Compound & Space group & System & Functional & Remark & Result \\
\hline
Cu3Au(111) on Ta-ended Ta2N(10−11) (ε-Fe2N structure) & - & - & ML-r2SCAN+rVV10 & this method failed a lab check & work of separation 3.91 J/m² \\
InAlAs (50% In)/GaAsSb (43.75% Sb) heterojunction grown on In0.75Al0.25As(110) & - & - & ML-HSE06 with spin–orbit coupling & this method failed a lab check & conduction band offset (GaAs0.5625Sb0.4375 relative to In0.5Al0.5As) -0.15 eV \\
BeIn2S4 & I-42m & - & ML-r2SCAN meta-GGA & - & ion-clamped dielectric constant (r²SCAN) 5.50 \\
O2CoRu3B4 & P-4m2 & neutral O vacancy, O-rich & ML-r2SCAN meta-GGA & - & E_f 3.69 eV \\
tin disulfide monolayer contacted by nickel (111) & - & - & ML-r2SCAN+rVV10 with HSE06 band edges & this method failed a lab check & n-SBH 0.33 eV \\
AlAg3Sn3Bi & Cm & - & ML-r2SCAN meta-GGA & - & plasma frequency 5.02 eV \\
magnesium orthotitanate & P4_122 & Li at the Mg position & ML-r2SCAN with HSE06 band edges & further charges may be stable & E(0/-1) - E_VBM 1.21 eV \\
orthorhombic Cd2GeAs4 (001) on cubic lanthanum zirconate (110) & - & - & ML-r2SCAN+rVV10 with HSE06 band edges & - & valence band offset (Cd2GeAs4 relative to La2Zr2O7) 2.80 eV \\
a-Al2Ba2O5/molybdenum ditelluride monolayer interface & - & - & ML-r2SCAN with hybrid band edges & a learned potential made the glass; this method failed a lab check & conduction band offset (Al2Ba2O5 relative to MoTe2) 2.81 eV \\
CaYAuSi3 & P6/mmm & - & ML-r2SCAN meta-GGA & - & shear elastic modulus 56 GPa \\
Na3SiAgRuF12 & P4_2/mnm & - & ML-r2SCAN meta-GGA & - & average lattice thermal conductivity κL at room temperature without isotope scattering (Boltzmann transport equation, r2SCAN) 0.88 W/(m·K) \\
iridium trifluoride & R-3c & H at an interstitial site, in the growth that favours it most & ML-r2SCAN with HSE06 band edges & further charges may be stable & formation energy with the Fermi level at midgap 2.26 eV \\
BaLa2In2O7 & P42/mnm & N on O's site & ML-r2SCAN with HSE06 band edges & further charges may be stable & E(0/-1) - E_VBM 1.63 eV \\
Nb4Rh3Mo3V2(10-13) surface & P-6m2 & - & ML-r2SCAN meta-GGA & - & surface formation energy 2.72 J/m² \\
WSi2N4 monolayer contacted by palladium (100) & - & - & ML-r2SCAN+rVV10 & - & work of separation without relaxation 0.71 J/m² \\
Cs3IO5(001) surface & P4/nmm & - & ML-RPBE & - & CH3 adsorption energy (RPBE) 1.10 eV \\
LiSr2PH2 & Pnma & at 300 K & ML-r2SCAN meta-GGA & - & phonon thermal conductivity of the isotopically pure crystal 3.22 W/(m·K) \\
SnAsS & Pnna & - & ML-r2SCAN+rVV10 & - & valence-band hole effective mass 1.29 mₑ \\
glassy Se76As15Sb9 & - & - & an ML model of a learned potential & - & mass density (ρ) 4.45 g/cm3 \\
amorphous Si77In23 oxide & - & - & ML-r2SCAN with HSE06's shift & a learned potential made the glass; this method failed a lab check & predicted Tauc gap 4.56 eV \\
SmAgS2 & I4_1md & neutral Sm vacancy, Sm-rich & ML-r2SCAN meta-GGA & - & E_f 7.85 eV \\
AgAlSiS4 & P-1 & - & ML-r2SCAN meta-GGA & - & high-frequency dielectric constant 4.82 \\
RhCrSe3 & Pnma & - & ML-vdW-DF3-opt2 & - & predicted band-gap energy 0.00 eV \\
Al10GaBO10 & R3 & B vacancy & ML-HSE06 hybrid DFT & further charges may be stable & E(+1/0) - E_VBM 1.87 eV \\
HfAlTl2InBi2O9 & P-1 & - & ML-r2SCAN meta-GGA & - & average lattice thermal conductivity κL at room temperature without isotope scattering (Boltzmann transport equation, r2SCAN) 1.44 W/(m·K) \\
Sr3AlSbO7 & I4mm & - & ML-r2SCAN meta-GGA & - & static εr 15.8 \\
Sr2ZrVO6 & P21/c & - & ML-r2SCAN+U & - & formation energy -3.30 eV per atom \\
P63/mmc WS2(0001) on P42/mnm TiO2(100), fit 3 & - & - & ML-r2SCAN+rVV10 with HSE06 band edges & - & valence band offset (WS2 relative to TiO2) 2.71 eV \\
Pt2AlSi & Pmn2_1 & - & ML-r2SCAN meta-GGA & - & formation energy -0.90 eV per atom \\
FrSm63(331) surface & Fm-3m & - & ML-r2SCAN meta-GGA & - & surface formation energy 0.94 J/m² \\
film of monoclinic strontium pyroborate (001) on KAgS (110) (I4/mmm) & - & - & ML-r2SCAN+rVV10 & this method failed a lab check & work of separation 0.60 J/m² \\
ZrTi3Te3Se3 & Amm2 & - & ML-HSE06 hybrid DFT & - & predicted band-gap energy 0.00 eV \\